Q: What does ML-r2SCAN+rVV10 with HSE06 band edges give for Fm-3m CaO(100) on Pnma LaYO3(100), fit 2?
A: The conduction band step from the substrate to the film is -0.5 eV.

Q: What does ML-DFT-HSE06 give for tetragonal KO₃ [I4/mcm, no. 140]?
A: The index of refraction is 1.48.